A fitted model's guesses (not first-principles results)

| Crystal | Space group | System | Method | Median speed (heat carriers) [km/s] |
|---|---|---|---|---|
| Be7ZnCd7HgTe16 | P-1 | 300 K | ML-r2SCAN+rVV10 | 1.65 |
| HfTiO4 (hafnium titanate) | P-1 | 300 K | ML-DFT (r2SCAN) | 3.03 |
| YbErBiIO4 | P-1 | 300 K | ML-DFT (r2SCAN) | 1.81 |
| CaMnTeO6 | P312 | 300 K | ML-r2SCAN+U | 3.34 |
| KNaSc2P4O14 | I-4m2 | 300 K | ML-DFT (r2SCAN) | 2.98 |
| ScV(GdO4)2 | Pm | 300 K | ML-r2SCAN+U | 2.68 |
| NdGaSe2 | Cm | at 300 K | ML-r2SCAN+rVV10 | 2.19 |
| Al2GaAs3 | I-4m2 | at 300 K | ML-r2SCAN+rVV10 | 2.77 |
| Sr2Ni(SO3)3 | P-1 | 300 K | ML-r2SCAN+U | 2.47 |
| MgBeZn3CdTe6 | P2_1/c | 300 K | ML-r2SCAN+rVV10 | 1.77 |
| BaGeN2 | Cmce | 300 K | ML-DFT (r2SCAN) | 2.37 |
| Rb4ZnP2 | R-3m | 300 K | ML-r2SCAN+rVV10 | 1.56 |
| Zn2HfO4 | P2_1/c | 300 K | ML-DFT (r2SCAN) | 2.52 |
| apatite-type barium vanadate chloride | - | 300 K | ML-DFT (r2SCAN) | 2.22 |
| CdIn4P4S | R3m | 300 K | ML-r2SCAN+rVV10 | 2.15 |
| SrZn3TiN4 | Cm | 300 K | ML-DFT (r2SCAN) | 3.02 |